# ML estimates (not calculations)

ML-r2SCAN+rVV10 run on RaSe(1 0 0) (Fm3̄m), from the bulk band edges finished: ionisation energy = 4.5 eV
ML-DFT-r2SCAN run on Al₂Sc₆YSr₆N₁₃(2 2 1̄) (P1̄), from the bulk band edges finished: ionisation energy = 2.9 eV
ML-DFT-r2SCAN run on Tl₂KF₇(1 0 0) (Pnma), from the bulk band edges finished: ionisation energy = 9.3 eV
ML-r2SCAN+rVV10 run on CdB₃O₃(OH)₅·H₂O(0 0 1) (P1̄), from the bulk band edges finished: ionisation energy = 7.2 eV
ML-DFT-r2SCAN run on Sn₂Mg₃O₇(1 1 1) (Cmcm), from the bulk band edges finished: ionisation energy = 6.8 eV
ML-DFT-r2SCAN run on TiGe₂O₆(0 1 0) (Cc), from the bulk band edges finished: ionisation energy = 8.9 eV
ML-DFT-HSE06 run on ZnY₂F₁₂(0 0 1) (P1̄), from the bulk band edges finished: ionisation energy = 10.9 eV
ML-DFT-r2SCAN run on HgUSrP₂O₁₀(1 0 1̄) (P2), from the bulk band edges finished: ionisation energy = 7.6 eV